Within ML-r2SCAN+rVV10, Ge6W8Mo3As6N6Se2S14 (space group P3) (temperature: 300) is found to have a mean lattice thermal conductivity with one isotope of each element at 300 K by the Boltzmann equation in r2SCAN of 61 W/(m K).
Within ML-r2SCAN, an isolated Ba solute atom in hexagonal hafnium (Hf) (space group P6_3/mmc) is found to have a heat of solution from its element of 3.07 eV.